Estimates, from a fitted model

For each compound: ML-estimated energy gap [electron volts]; ML-estimated energy of formation [eV atom⁻¹]; ML-estimated room-temperature thermal conductivity [W/(m K)]
aluminum tin beryllium nitride (Al$_{2}$SnBeN$_{4}$) = 3.77 -1.1 18
strontium magnesium phosphide (SrMg$_{2}$P$_{2}$) = 2.09 -1.1 6.9
zinc silver vanadium sulfide (ZnAgVS$_{4}$) = 1.17 -0.71 1.2
Li$_{3}$AlSi$_{2}$B$_{2}$O$_{10}$ = 7.88 -3.0 4.6
magnesium niobium sulfide (MgNb$_{2}$S$_{6}$) = 1.26 -1.2 3.9
potassium bismuth oxide (K$_{9}$Bi$_{13}$O$_{24}$) = 2.75 -1.4 1.8
lithium aluminum cadmium sulfide (LiAlCd$_{2}$S$_{4}$) = 3.49 -1.1 3.3
BaAsH$_{5}$O$_{6}$ = 5.26 -1.6 1.2
Ga0.2In0.8P = 1.62 -0.38 15
Si2Ag2S5 = 3.01 -0.63 0.75
CsTe$_{1.94}$Ir$_{0.06}$O$_{6}$ = 1.29 -1.3 2.5
KGdBr$_{4}$O$_{12}$ = 4.85 -0.70 1.3
CaRuS$_{4}$Sr = 0.99 -1.5 1.4
In0.68Ga0.32N = 1.44 -0.27 31
PHgSe2O7 (Cmcm) = 4.00 -1.3 1.4
Lu$_{2}$Ge$_{2}$SO$_{10}$ = 5.93 -2.6 4.1
Rb$_{2}$CeNb$_{2}$Ni$_{3}$Se$_{11}$ = 0.59 -1.0 0.8
SrSb$_{4}$O$_{7}$ = 3.15 -1.8 1.8
barium europium titanium oxide (BaEu$_{2}$Ti$_{3}$O$_{10}$) = 2.73 -3.5 2.1
gallium zinc cadmium telluride (Ga$_{2}$Zn$_{0.94}$Cd$_{0.06}$Te$_{4}$) = 1.67 -0.48 2.9
Co$_{2}$Ge$_{0.03}$Si$_{0.97}$O$_{4}$ = 3.79 -2.1 3.7
BOCl = 7.81 -1.9 5.2
Rb2TaAgTe4 = 1.53 -0.69 0.63
NaY(Ti$_{2}$O$_{5}$)$_{2}$ = 3.33 -3.3 1.8